Estimates for ideal, clean interfaces

{"compound": "K₂HgO₂ (001) (I4/mmm) with a WB (001) (I4₁/amd) overlayer", "method": "ML-estimated r2SCAN+rVV10", "remark": "this method failed a lab check: work of separation", "work of separation [J m-2]": 0.54}
{"compound": "P63/mmc Ta2AlC(0001) on Pnma Ru2Si(010)", "method": "ML-estimated r2SCAN+rVV10", "work of separation [J m-2]": 5.89}
{"compound": "Pnma FeB(210) on Pm-3m SrMg(100)", "method": "ML-estimated r2SCAN+rVV10", "work of separation [J m-2]": 2.27}
{"compound": "La₂O₂Se (011̄1) (P3̄m1) with a Pd (111) (Fm3̄m) overlayer", "method": "ML-estimated r2SCAN+rVV10", "remark": "this method failed a lab check: work of separation", "work of separation [J m-2]": 1.47}
{"compound": "HfB₁₂ (110) (Fm3̄m) with a HoMg (100) (Pm3̄m) overlayer", "method": "ML-estimated r2SCAN+rVV10", "work of separation [J m-2]": 4.28}
{"compound": "In(101) on Nb2O5(110) (B-type pentoxide structure)", "method": "ML-estimated r2SCAN+rVV10", "remark": "this method failed a lab check: a work of adhesion's change between two substrates", "work of separation [J m-2]": 0.8}
{"compound": "Co (111) (Fm3̄m) with a LaPd₃ (110) (Pm3̄m) overlayer", "method": "ML-estimated r2SCAN+rVV10", "work of separation [J m-2]": 3.01}
{"compound": "PbSe (110) (Fm3̄m) with a LaS (100) (Fm3̄m) overlayer", "method": "ML-estimated r2SCAN+rVV10", "remark": "this method failed a lab check: work of separation", "work of separation [J m-2]": 0.97}
{"compound": "As₂Te₃ (201) (C2/m) with a FeNi₃ (100) (Pm3̄m) overlayer", "method": "ML-estimated r2SCAN+rVV10", "remark": "this method failed a lab check: work of separation", "work of separation [J m-2]": 2.55}
{"compound": "Al (100) (Fm3̄m) with a Nb₂GaC (0001) (P6₃/mmc) overlayer", "method": "ML-estimated r2SCAN+rVV10", "work of separation [J m-2]": 4.08}
{"compound": "HoMg (100) (Pm3̄m) with a Pt (111) (Fm3̄m) overlayer", "method": "ML-estimated r2SCAN+rVV10", "work of separation [J m-2]": 4.75}
{"compound": "SrTiO₃ (100) (Pm3̄m) with a Pt₅Se₄ (001) (P2₁/c) overlayer", "method": "ML-estimated r2SCAN+rVV10", "remark": "this method failed a lab check: work of separation", "work of separation [J m-2]": 0.78}